ML-DFT (r2SCAN) predicts that hexagonal Mn3Cr24AlGe4 [P-6] has an E_form of 0.03 eV/atom.
ML-DFT (r2SCAN) gives tetragonal ordered Ba0.5Sr0.5LaMgSbO6 [I4mm] a shear modulus μ of 87 GPa.
ML-DFT (r2SCAN) gives the PtTi–a-Al2O3 interface, with 2 O/nm² at the interface (remark: a learned potential made the glass; this method failed a lab check) a Φm,eff of 4.17 eV.
ML-hybrid DFT (HSE06) gives amorphous TaAsTeSe (atomic ratio Ta:As:Te:Se = 10:6:56:28) (remark: a learned potential made the glass) a predicted bandgap energy with band tails omitted of 1.41 eV.
ML-r²SCAN+U predicts that tetragonal Co6O13 [P4/m] has a hole eff. mass of 6.2 m_e.
ML-DFT (r2SCAN) predicts that a dilute Rh solute in Ti [P63/mmc] has an enthalpy of solution from the pure element of -0.89 eV.
ML-hybrid DFT (HSE06) gives monoclinic CaLu2Si2O8 [P2_1] an optical dielectric constant of 3.04.
ML-DFT (r2SCAN) gives a neutral oxygen vacancy in cubic Ba2ZnTeO6 [Fm-3m] (O-rich limit) a defect formation enthalpy ΔHf of 2.98 eV.
ML-DFT (r2SCAN) gives Cu2HfSe3 [C2/m] a static dielectric constant of 15.4.
ML-hybrid DFT (HSE06) gives trigonal CaGe4O9 [P321] an optical dielectric constant of 3.11.
ML-r²SCAN+rVV10 predicts that a tetragonal Y3Ac4Te8(101) slab [I4/mmm] has a specific surface energy of 0.64 J/m².
ML-DFT (r2SCAN) predicts that Bi3(MoO6)(BO3) [P63] has a static dielectric constant of 30.5.